Calculated results with some random noise added

approximate HSE06 hybrid DFT predicts that Al on Si's site next to Mg on Si's site in alpha-quartz SiO2 (space group P3221) has a complex binding energy (Al(Si)′ + Mg(Si)′ -> (Al(Si)–Mg(Si))′′, positive = bound) of 0.02 eV. approximate HSE06 hybrid DFT gives a C substitutional on N neighboring a Mg substitutional on Si in β-silicon nitride (remark: C_N–Mg_Si can rearrange into a lower defect) a complex binding energy (C(N)• + Mg(Si)× + h⁺ -> (C(N)–Mg(Si))••, positive = bound) of 1.86 eV.